Surrogate-model predictions for known or invented materials

a-Se₇₅Te₁₃Mo₁₂ was studied in ML-r2SCAN+rVV10 (remark: a learned potential made the glass), where its average bond distance equals 2.449 Å. Ti₃₉Nb₃₅Cr₁₅Al₁₁ metallic glass was studied in ML-r2SCAN (remark: a learned potential made the glass), where its average bond distance equals 2.902 Å. Within ML-r2SCAN+rVV10, a-C₇₅H₁₄Ga₁₁ (2.425 g/cc) (remark: a learned potential made the glass) is found to have an average bond distance of 1.587 Å. a-SnO₂-HfO₂-Al₂O₃ (27 mol% HfO₂ and 12.4 mol% Al₂O₃, balance SnO₂) was studied in ML-r2SCAN+rVV10 (remark: a learned potential made the glass), where its average bond distance equals 2.037 Å. Within ML-r2SCAN, amorphous Al59N34Zr7 (remark: a learned potential made the glass) is found to have an average bond distance of 2.384 Å. a-SnO₂-HfO₂-In₂O₃-SiO₂ (39.6 mol% HfO₂, 6.2 mol% SiO₂ and 4.2 mol% In₂O₃, balance SnO₂) was studied in ML-r2SCAN+rVV10 (remark: a learned potential made the glass), where its average bond distance equals 2.073 Å. Fe₆₆B₂₁Si₁₃ metallic glass was studied in ML-r2SCAN (remark: a learned potential made the glass), where its average bond distance equals 2.451 Å. Within ML-r2SCAN+rVV10, a-In₂O₃-PbO (29.1 mol% PbO, balance In₂O₃) (remark: a learned potential made the glass) is found to have an average bond distance of 2.200 Å. Within ML-r2SCAN+rVV10, a-Si₀.₇₂Ba₀.₁₄Pb₀.₁₄O₀.₇₇N₀.₆₃ (remark: a learned potential made the glass) is found to have an average bond distance of 2.094 Å. amorphous Al86Fe10Ga4 oxide was studied in ML-r2SCAN+rVV10 (remark: a learned potential made the glass), where its average bond distance equals 1.832 Å. Within ML-r2SCAN+rVV10, a-SiO₂-CaO-Al₂O₃ (37.9 mol% CaO and 5.3 mol% Al₂O₃, balance SiO₂) (remark: a learned potential made the glass) is found to have an average bond distance of 1.994 Å. Within ML-r2SCAN+rVV10, amorphous Ba77Hf23 oxynitride with 20% N (remark: a learned potential made the glass) is found to have an average bond distance of 2.610 Å.